Estimates, from a fitted model

We take the ML-estimated dielectric constant of Ba0.6Ca0.4SnO3 (barium calcium tin oxide) to be 17.6. We take the ML-estimated dielectric constant of CrLi0.9Na0.1Te2 (chromium lithium sodium telluride) to be 13.3.